Properties predicted by machine learning.

| Crystal | Space group | Functional | Result |
|---|---|---|---|
| SnCaO$_{3}$ | No. 221 | ML-r2SCAN, averaged at 300 K, over all directions | mean hole mass 1.64 mₑ |
| CuLiPO$_{4}$ | No. 82 | ML-r2SCAN+U | hole mass 7.1 m_e |